Machine-learning estimates, not calculations

* P4/mmm Ba2Nb5O9(001) on F-43m VFeSb(110): ML-r²SCAN+rVV10 (remark: this method failed a lab check: work of separation) W_sep 1.4 J/m2
* film of Ru(0001) on PdSi(111): ML-r²SCAN+rVV10 (remark: this method has passed no lab check, and failed one on pairs that react) W_sep 3.7 J/m2
* Pt(111) on Ta3N5(011) (pseudobrookite structure): ML-r²SCAN+rVV10 (remark: this method failed its lab check) W_sep 1.9 J/m2
* R-3m SrSn2As2(0001) on P-421c Pd4S(001): ML-r²SCAN+rVV10 W_sep 2.3 J/m2
* film of cubic LaRh₂(110) on fluorite-type PtIn₂(110): ML-r²SCAN+rVV10 W_sep 2.5 J/m2
* film of anti-ThCr2Si2-type La₂BiO₂(103) on cubic HfRu(111): ML-r²SCAN+rVV10 W_sep 2.3 J/m2
* film of hexagonal MoTe₂(0001) on rhombohedral UO₂F₂(0001): ML-r²SCAN+rVV10 W_sep 0.2 J/m2
* film of rhombohedral Zr₃O(0001) on tetragonal TiSb₂(110): ML-r²SCAN+rVV10 W_sep 3.6 J/m2